Estimates from a network trained on simulations for materials that may not exist:

## amorphous SiO2/HfO2 with an oxide layer of 50% Nd and 50% Sc
ML-r2SCAN results
remark: a learned potential made the glass; this method failed a lab check; the HfO2 is largely crystalline
change in threshold voltage: -0.381 V

## Ca7Sc8Ta7WN31 (R-3c, rhombohedral)
ML-r2SCAN results
high-frequency dielectric constant ε∞ (r2SCAN): 9.1

## CaPdF6 (R-3, rhombohedral)
ML-r2SCAN results
remark: without LO-TO splitting
ω_max(Γ): 609 cm^-1

## TiAl on top of Si (110), with interfacial Al
ML-r2SCAN results
areal energy density of the interface: 0.31 J/m²

## ZnCoTeI2O3 (Fmm2)
ML-r2SCAN+U+rVV10 results
compression modulus: 32.3 GPa

## Cu2AuAsS4 (I-42m, tetragonal), (001) surface
ML-r2SCAN+rVV10 results
surface formation energy: 0.48 J/m²

## Sr3Nb4C3O19 (P62)
ML-r2SCAN results
predicted energy gap: 3.42 eV

## amorphous Ge57Fe36Ba7 oxide
ML-r2SCAN+rVV10 results
remark: a learned potential made the glass
ρ: 4.42 g/cc

## Mg8Al15OsO32 (R-3m, rhombohedral)
ML-r2SCAN results
CBM effective mass: 9.5 m_e

## P41212 Ti5Si4(100) on Imma Zn2SnO4(001) [spinel (100)]
ML-r2SCAN+rVV10 with HSE06 band edges results
remark: this method failed a lab check
n-type SBH: -0.04 eV

## amorphous Sr50Si36Ti14 oxide
an ML model of a learned potential results
ρ: 3.75 g/cc

## Nd3Sc3S5O6 (C2/c, monoclinic)
ML-PBEsol results
compression modulus: 102 GPa